# Values estimated by a neural network for materials that may not exist (not simulated directly)

Ca6P2Te3 (space group R-3c) by ML-r2SCAN+rVV10 -> estimated Eg 1.97 eV